A fitted model's guesses for possibly hypothetical materials (not first-principles results)

compound; space group; case; theory; remark; result
intermetallic Sr3Tl5; Cmcm; -; ML-r2SCAN meta-GGA; -; B_0 32.4 GPa
orthorhombic copper(II) niobate; -; -; ML-PBEsol+U; -; static dielectric constant κ 27.0
amorphous Ta0.9Zr0.1O2.45 on 4H-SiC; -; -; ML-r2SCAN with hybrid band edges; "a learned potential made the glass; this method failed a lab check"; CBO (Ta0.9Zr0.1O2.45 relative to 4H-SiC) 0.34 eV
P63/mmc Sr(0001) on F-43m InP(110); -; -; ML-r2SCAN+rVV10; this method failed a lab check; work of separation 1.62 J/m2
Hf7PtZn4Ra4O24; P-1; -; ML-r2SCAN+rVV10; -; G 64 GPa
TiNbMo3N2O3; P4/nmm; -; ML-r2SCAN meta-GGA; -; B_0 272 GPa
CaYO5P; P-1; -; ML-r2SCAN meta-GGA; -; G 45.8 GPa
Ca3Pb4SeO12; Pm; -; ML-r2SCAN meta-GGA; -; formation enthalpy -1.79 eV atom⁻¹
film of Ti3Ge (110) on FeCo (110); -; -; ML-r2SCAN+rVV10; this method failed a lab check; work of separation 3.87 J/m2
largely disordered Mo3La on amorphous ZrO2; -; -; ML-r2SCAN meta-GGA; "a learned potential made the glass; this method failed a lab check"; effective work function (EWF) 3.57 eV
a-Ga0.6Sn0.4O1.7/GaN interface; -; -; ML-r2SCAN with hybrid band edges; "a learned potential made the glass; this method failed a lab check"; CBO (Ga0.6Sn0.4O1.7 relative to GaN) -0.66 eV
Ni (100)/ML SnS; -; -; ML-r2SCAN+rVV10 with HSE06 band edges; this method failed a lab check; barrier height Φ_Bn 0.69 eV
BiNbZrLi4O9; P-31c; -; ML-r2SCAN meta-GGA; -; electron band mass 0.77 m_e
Nb3As2Te2; P-3m1; As migration by the vacancy mechanism, charge: 2, path: the easiest; ML-r2SCAN+rVV10 on a learned potential's paths; -; migration barrier E_m 1.73 eV
BaPt3AlSi (barium platinum aluminum silicide); Cmcm; -; ML-r2SCAN meta-GGA; -; formation enthalpy -0.97 eV atom⁻¹
In7Cd3Na7Se9S8; R3m; -; ML-r2SCAN meta-GGA; -; electron band mass 0.188 m_e
Al0.68B0.32O0.659N0.561 glass; -; -; ML-r2SCAN meta-GGA; a learned potential made the glass; total dielectric constant (electronic + ionic) 8.1
intermetallic Ba2CuRu3In4; P-4m2; -; ML-r2SCAN meta-GGA; -; formation enthalpy -0.11 eV atom⁻¹
Ga57Ge43 glass; -; -; ML-r2SCAN+rVV10; a learned potential made the glass; mass density (ρ) 5.56 g/cm^3
HfO3 (hafnium oxide); Cmcm; -; ML-r2SCAN and r2SCAN+rVV10; -; electronic part of the relative permittivity (ε_el) 4.15
Hg3Bi2Sb2 (mercury bismuth antimonide); R3m; -; ML-DFT (PBEsol); -; electrical resistivity at 300 K 75 uOhm cm
Ra2BaNb2O8 (radium barium niobium oxide); C2/c; (21-1) surface, from the bulk band edges; ML-HSE06 hybrid DFT; -; VBM depth below vacuum 6.97 eV
MgZn2O3; Immm; -; ML-r2SCAN+U and HSE06; -; static dielectric constant κ 16.7
barium metavanadate; Pnma; neutral vacancy on the O sublattice (v_O), oxygen chemical potential at its upper limit; ML-r2SCAN meta-GGA; -; ΔE_f 3.17 eV